Estimates for ideal, clean interfaces

estimated r2SCAN+rVV10 gives Fm-3m Ir(111) on F-43m AlP(111)B (remark: this method failed a lab check: work of separation) a work of separation of 3.26 J/m². estimated r2SCAN+rVV10 predicts that a SrNbO3(100) [Pnma]/CaNb2O6(100) [Pbcn] stack (remark: this method failed a lab check: work of separation) has a work of separation of 1.83 J/m². estimated r2SCAN+rVV10 predicts that Pbcn V2C(111) on Pbcn AlTaO4(010) (remark: this method failed a lab check: work of separation) has a work of separation of 2.2 J/m². estimated r2SCAN+rVV10 gives a MnPd(001) [P4/mmm]/Pt(111) [Fm-3m] stack a work of separation of 4.76 J/m². estimated r2SCAN+rVV10 predicts that a TmIn3(111) [Pm-3m]/Os(0001) [P63/mmc] stack has a work of separation of 3.37 J/m². estimated r2SCAN+rVV10 gives an AuSn(10-11) [P63/mmc]/TaTe4(100) [P4/mcc] stack a work of separation of 0.73 J/m². estimated r2SCAN+rVV10 predicts that a ZrSi2(010) [Cmcm]/CoGe2(110) [Cmce] stack has a work of separation of 3.57 J/m². estimated r2SCAN+rVV10 gives a RuAl(100) [Pm-3m]/Mg3NF3(100) [Pm-3m] stack (remark: this method failed a lab check: work of separation) a work of separation of 2.77 J/m². estimated r2SCAN+rVV10 predicts that Fd-3m ScNi2(111) on I4/mcm Fe2B(101) has a work of separation of 3.92 J/m². estimated r2SCAN+rVV10 predicts that an AgScO2(01-12) [R-3m]/BiF3(010) [Pnma] stack has a work of separation of 0.96 J/m². estimated r2SCAN+rVV10 predicts that a NdCd(100) [Pm-3m]/RuO2(101) [P42/mnm] stack has a work of separation of 4.91 J/m². estimated r2SCAN+rVV10 predicts that an InTe(110) [Fm-3m]/NbGa3(101) [I4/mmm] stack has a work of separation of 1.54 J/m². estimated r2SCAN+rVV10 gives a Ru(0001) [P63/mmc]/BaZnOS(011) [Cmcm] stack (remark: this method failed a lab check: work of separation) a work of separation of 1.42 J/m². estimated r2SCAN+rVV10 predicts that a HfGe2(021) [Cmcm]/Zr5Si3(10-10) [P63/mcm] stack has a work of separation of 3.08 J/m². estimated r2SCAN+rVV10 gives C2/m CoGe(001) on Pm-3m TaIr3(110) a work of separation of 5.07 J/m². estimated r2SCAN+rVV10 predicts that P6222 NbSi2(10-10) on Pnma Pd3B(001) has a work of separation of 3.27 J/m².